Compound; Method; Remark; p-type SBH [eV]
cubic LaZn (100)/tetragonal zirconia (100) Schottky contact; ML-r2SCAN+rVV10 with HSE06 band edges; this method failed a lab check; 4.69
orthorhombic nickel monosilicide (011)/cubic strontium sulfide (100) Schottky contact, lattice match 2; ML-r2SCAN+rVV10 with HSE06 band edges; this method failed a lab check; 2.42
Fm-3m NiSi2(110) on P42/mnm SnO2(100); ML-r2SCAN+rVV10 with HSE06 band edges; this method failed a lab check; 3.29
orthorhombic Zr2Se (100)/orthorhombic scandium(III) selenide (111) Schottky contact; ML-r2SCAN+rVV10 with HSE06 band edges; this method failed a lab check; 1.20